Estimated by a model fitted to DFT

{"formula": "I4/mcm Ir3Si(101) on C2/m Y2Si2O7(110)", "xc": "surrogate r²SCAN+rVV10", "remark": "this method failed a lab check: work of separation", "interfacial work of separation [J/m2]": 1.2}
{"formula": "Pd₃Sn(100)/Cu₂CdGeTe₄(001) interface", "xc": "surrogate r²SCAN+rVV10", "remark": "this method failed a lab check: work of separation", "interfacial work of separation [J/m2]": 2}